Estimates for ideal, clean interfaces

1. C2/c CaAl4O7(100) on I41/amd TaBO4(110): surrogate r²SCAN+rVV10 work of separation 1.28 J/m^2
2. Fm-3m PbSe(111) on a P6_3/mmc SrCuAs(0001) substrate: surrogate r²SCAN+rVV10 work of separation 1.9 J/m^2
3. R-3m GaGeTe(0001) on an I4/mmm Ba3In2O6(001) substrate: surrogate r²SCAN+rVV10 work of separation 0.28 J/m^2
4. Fd-3m ZnGa2O4(110) on a Pnma SrY2O4(001) substrate: surrogate r²SCAN+rVV10 work of separation 1.27 J/m^2